Estimates for ideal, clean interfaces

Na₂O(111) with a NiSi(111) overlayer by ML-r2SCAN+rVV10 (remark: this method failed a lab check: work of separation) → work of separation 1.08 J/m^2
MoSi₂(001) with a Bi₃Se₄(0001) overlayer by ML-r2SCAN+rVV10 → work of separation 0.97 J/m^2
MgO₂H₂(0001) with an Y₂C(0001) overlayer by ML-r2SCAN+rVV10 (remark: this method failed a lab check: work of separation) → work of separation 0.51 J/m^2
Y₅Si₃(0001) with an AuSn(0001) overlayer by ML-r2SCAN+rVV10 → work of separation 3.3 J/m^2
Co₂MnGe(111) with an α-W(110) overlayer by ML-r2SCAN+rVV10 → work of separation 5.16 J/m^2
CaMg₂N₂(0001) with a trigonal Pr₂O₃(0001) overlayer by ML-r2SCAN+rVV10 → work of separation 1.13 J/m^2
P63/mmc Ta2GaC(0001) on Cmcm Nb2B3(010) by ML-r2SCAN+rVV10 → work of separation 4.68 J/m^2
Ibam Ti6Ge5(010) on Fm-3m Pt(110) by ML-r2SCAN+rVV10 → work of separation 5.03 J/m^2